Predictions of a model fitted to DFT for possibly hypothetical materials (not simulated directly)

ML-r2SCAN+rVV10 run on YPd3(111)/GaP(110) junction (remark: this method failed a lab check) finished: separation work = 2.15 J/m2
ML-r2SCAN+rVV10 run on ZrSi2(021)/Ba2ZnO3(001) junction (remark: this method failed a lab check) finished: separation work = 1.29 J/m2